* La4CaZn (P4/mmm): ML-r2SCAN unscreened plasma energy (minimum over polarisation directions) 1.9 eV
* Ti4Mn2Zn2Ni7Hg5 (Pm): ML-r2SCAN cohesion energy 3.3 eV/atom